{"formula": "ScNaRbFrI6", "sg": "P21", "xc": "ML-r2SCAN+rVV10", "conduction-band effective mass [m_e]": 7}
{"formula": "C22H36S4Te8", "sg": "P-1", "xc": "ML-r2SCAN+rVV10", "conduction-band effective mass [m_e]": 1.6}
{"formula": "Ga3GeCN3", "sg": "Pmn21", "xc": "ML-r2SCAN, without spin-orbit coupling, over all directions", "conduction-band effective mass [m_e]": 0.20}
{"formula": "SnZnO2", "sg": "Pna21", "xc": "ML-r2SCAN+rVV10", "conduction-band effective mass [m_e]": 0.8}